ML estimates for known or invented materials (not simulated directly).

Within ML-r²SCAN+rVV10 with HSE06 band edges, Bi(0001) on La2O3(0001) (A-type sesquioxide structure) is found to have an E_c − E_F at the interface of 2.83 eV.

Cu(111) on top of PbWO4(001) was studied in ML-r²SCAN+rVV10 with HSE06 band edges, where its E_c − E_F at the interface equals 1.38 eV.

Within ML-r²SCAN+rVV10 with HSE06 band edges, Be(0001) on top of Sn-ended SrSnO3(010) is found to have an E_c − E_F at the interface of 0.48 eV.

Within ML-r²SCAN+rVV10 with HSE06 band edges, W(110) on top of InTaO4(−111) is found to have an E_c − E_F at the interface of 1.62 eV.

Re(0001) on Y2Si2O7(111) (thortveitite structure) was studied in ML-r²SCAN+rVV10 with HSE06 band edges, where its E_c − E_F at the interface equals 2.35 eV.

K(110) on top of HfSiO4(101) was studied in ML-r²SCAN+rVV10 with HSE06 band edges, where its E_c − E_F at the interface equals 2.32 eV.

NiAl(110) on top of ZnTiO3(0001) was studied in ML-r²SCAN+rVV10 with HSE06 band edges, where its E_c − E_F at the interface equals 1.32 eV.

Within ML-r²SCAN+rVV10 with HSE06 band edges, RuAl(110) on top of LaScO3(001) is found to have an E_c − E_F at the interface of 2.36 eV.

Within ML-r²SCAN+rVV10 with HSE06 band edges, Ru(0001) on Li3PO4(110) (lithiophosphate structure) is found to have an E_c − E_F at the interface of 4.56 eV.

CuPd(110) on CeO2(111) (fluorite structure) was studied in ML-r²SCAN+rVV10 with HSE06 band edges, where its E_c − E_F at the interface equals 0.86 eV.

Cu(111) on BaSO4(001) (baryte structure) was studied in ML-r²SCAN+rVV10 with HSE06 band edges, where its E_c − E_F at the interface equals 4.18 eV.

Within ML-r²SCAN+rVV10 with HSE06 band edges, Re(0001) on top of ZnO(11−20) is found to have an E_c − E_F at the interface of -0.01 eV.

Within ML-r²SCAN+rVV10 with HSE06 band edges, Fe(110) on top of ZnAl2O4(001) is found to have an E_c − E_F at the interface of 2.38 eV.

Cu(001) on top of BaO(110) was studied in ML-r²SCAN+rVV10 with HSE06 band edges, where its E_c − E_F at the interface equals 0.76 eV.

Within ML-r²SCAN+rVV10 with HSE06 band edges, RuAl(110) on Hf-ended SrHfO3(010) (orthorhombic perovskite structure) is found to have an E_c − E_F at the interface of 2.53 eV.

RuAl(110) on top of corundum-structured Ga2O3(0001) was studied in ML-r²SCAN+rVV10 with HSE06 band edges, where its E_c − E_F at the interface equals 1.34 eV.

Within ML-r²SCAN+rVV10 with HSE06 band edges, Ta(110) on SrHfO3(001) (orthorhombic perovskite structure) is found to have an E_c − E_F at the interface of 1.29 eV.

Within ML-r²SCAN+rVV10 with HSE06 band edges, Ni(001) on Ca-ended CaTiO3(010) (orthorhombic perovskite structure) is found to have an E_c − E_F at the interface of 0.99 eV.

Within ML-r²SCAN+rVV10 with HSE06 band edges, Ni(111) on top of 4H-structured SiC(10−10) is found to have an E_c − E_F at the interface of 1.76 eV.

CoAl(110) on top of α-silicon nitride-structured Si3N4(0001) was studied in ML-r²SCAN+rVV10 with HSE06 band edges, where its E_c − E_F at the interface equals 3.97 eV.

Co(0001) on top of HfGeO4(001) was studied in ML-r²SCAN+rVV10 with HSE06 band edges, where its E_c − E_F at the interface equals 2.08 eV.

Within ML-r²SCAN+rVV10 with HSE06 band edges, Pd(001) on top of YPO4(100) is found to have an E_c − E_F at the interface of 4.22 eV.

Ag(001) on LaPO4(001) (monazite structure) was studied in ML-r²SCAN+rVV10 with HSE06 band edges, where its E_c − E_F at the interface equals 3.07 eV.

Sn(100) on top of ZnAl2O4(001) was studied in ML-r²SCAN+rVV10 with HSE06 band edges, where its E_c − E_F at the interface equals 2.49 eV.

Na(110) on top of B2O3(01−11) was studied in ML-r²SCAN+rVV10 with HSE06 band edges, where its E_c − E_F at the interface equals 1.56 eV.

Al(001) on top of La-ended La2SiO5(010) was studied in ML-r²SCAN+rVV10 with HSE06 band edges, where its E_c − E_F at the interface equals 1.79 eV.

Within ML-r²SCAN+rVV10 with HSE06 band edges, Ta(110) on top of Sn-ended CaSnO3(010) is found to have an E_c − E_F at the interface of 0.64 eV.

Within ML-r²SCAN+rVV10 with HSE06 band edges, Au(111) on top of Li2CO3(001) is found to have an E_c − E_F at the interface of 4.66 eV.

Cu(111) on LiCl(001) (rock salt structure) was studied in ML-r²SCAN+rVV10 with HSE06 band edges, where its E_c − E_F at the interface equals 4.09 eV.

AgMg(110) on top of layered boron nitride-structured BN(0001) was studied in ML-r²SCAN+rVV10 with HSE06 band edges, where its E_c − E_F at the interface equals 2.83 eV.

Fe(110) on SrMoO4(001) (scheelite structure) was studied in ML-r²SCAN+rVV10 with HSE06 band edges, where its E_c − E_F at the interface equals 0.86 eV.

Within ML-r²SCAN+rVV10 with HSE06 band edges, CuZn(110) on top of ScN(001) is found to have an E_c − E_F at the interface of -0.10 eV.